Values estimated by a neural network for known or invented materials (not simulated directly):

With ML-HSE06, we obtain for a lanthanum vacancy defect in orthorhombic BeLaInO$_{4}$ [#29] (remark: further charges may be stable) a donor level (+/0) above E$_{v}$ of 1.0 eV.